Q: What does ML-HSE06 give for C on P's site in SrGe2P2 [P42mc] (remark: further charges may be stable)?
A: The E(0/−) - E_VBM is 0.13 eV.

Task: estimate the ML-r²SCAN with HSE06 band edges result for a substitutional Si impurity at the As site in ruthenium aluminum arsenide (RuAlAs) [P213] (remark: further charges may be stable).
Answer: E(0/−) - E_VBM 0.00 eV

Q: What does ML-HSE06 give for Si on H's site in CuH26C25BrN10 [C2/c] (remark: further charges may be stable)?
A: The E(0/−) - E_VBM is 2.06 eV.

Q: What does ML-r²SCAN with HSE06 band edges give for H on As's site in CaMg(AsO4)F [C2/c] (remark: further charges may be stable)?
A: The E(0/−) - E_VBM is 3.77 eV.

Task: estimate the ML-HSE06 result for In vacancy in ScInSe2 [R3m] (remark: further charges may be stable).
Answer: E(0/−) - E_VBM 0.00 eV

Q: What does ML-r²SCAN with HSE06 band edges give for a vacant Sb site in yttrium titanium antimonide (YTiSb) [F-43m] (remark: further charges may be stable)?
A: The E(0/−) - E_VBM is 0.79 eV.

Task: estimate the ML-r²SCAN+rVV10 with HSE06 band edges result for a substitutional vanadium impurity at the Mg site in calcium magnesium arsenide (Ca2MgAs2) [Cmc21] (remark: further charges may be stable).
Answer: E(0/−) - E_VBM 1.64 eV

Task: estimate the ML-HSE06 result for a substitutional Mg impurity at the Y site in Ba2Y(CO3)2F3 [Pbcn] (remark: further charges may be stable).
Answer: E(0/−) - E_VBM 1.03 eV

Task: estimate the ML-r²SCAN+rVV10 with HSE06 band edges result for a substitutional Li impurity at the Hg site in mercury cadmium sulfide (HgCd3S4) [P-43m] (remark: further charges may be stable).
Answer: E(0/−) - E_VBM 0.09 eV

Q: What does ML-HSE06 give for a substitutional N impurity at the Se site in Sc4SeO5 [C2/m] (remark: further charges may be stable)?
A: The E(0/−) - E_VBM is 0.42 eV.

Task: estimate the ML-r²SCAN+rVV10 with HSE06 band edges result for Al on Sn's site in SnS2 [P63mc] (remark: further charges may be stable).
Answer: E(0/−) - E_VBM 0.74 eV

Q: What does ML-HSE06 give for a substitutional C impurity at the O site in scheelite-type LiGdMo2O8 [I-4] (remark: further charges may be stable)?
A: The E(0/−) - E_VBM is 3.51 eV.

Q: What does ML-HSE06 give for a substitutional As impurity at the Ge site in CaGeO3 [P-1] (remark: further charges may be stable)?
A: The E(0/−) - E_VBM is 3.85 eV.

Task: estimate the ML-r²SCAN with HSE06 band edges result for interstitial O in GeBO3 [C2] (remark: further charges may be stable).
Answer: E(0/−) - E_VBM 2.59 eV

Q: What does ML-HSE06 give for a vacant Hg site in calcium copper mercury oxide (Ca4CuHgO7) [Cm] (remark: further charges may be stable)?
A: The E(0/−) - E_VBM is 0.96 eV.

Task: estimate the ML-r²SCAN+rVV10 with HSE06 band edges result for the Mg self-interstitial in magnesium zinc selenide (Mg2ZnSe6) [P21/c] (remark: further charges may be stable).
Answer: E(0/−) - E_VBM 1.69 eV

Q: What does ML-HSE06 give for a substitutional K impurity at the Ba site in barium tungsten oxide (Ba3W2O9) [R-3c] (remark: further charges may be stable)?
A: The E(0/−) - E_VBM is 0.78 eV.

Task: estimate the ML-r²SCAN with HSE06 band edges result for a substitutional N impurity at the O site in Sr2TiO3F2 [P4/nmm] (remark: further charges may be stable).
Answer: E(0/−) - E_VBM 1.90 eV

Task: estimate the ML-HSE06 result for a substitutional K impurity at the Cs site in Cs2Te2Se [Cc] (remark: further charges may be stable).
Answer: E(0/−) - E_VBM 1.43 eV

Task: estimate the ML-r²SCAN with HSE06 band edges result for a substitutional Er impurity at the Te site in SnTe3O8 [Ia-3] (remark: further charges may be stable; 4f levels left out).
Answer: E(0/−) - E_VBM 1.43 eV

Task: estimate the ML-DD-RSH-CAM result for a substitutional Ge impurity at the P site in CaSiAsP [I212121] (remark: further charges may be stable).
Answer: E(0/−) - E_VBM 0.67 eV

Q: What does ML-HSE06 give for Sc on Al's site in Cu2Al2TeSe3 [C2] (remark: further charges may be stable)?
A: The E(0/−) - E_VBM is 1.99 eV.

Task: estimate the ML-HSE06 result for a substitutional As impurity at the Sn site in copper mercury tin sulfide (Cu2HgSnS4) [I-42m] (remark: further charges may be stable).
Answer: E(0/−) - E_VBM 0.85 eV

Task: estimate the ML-HSE06 result for N on S's site in Be2TeS [I-42d] (remark: further charges may be stable).
Answer: E(0/−) - E_VBM 0.14 eV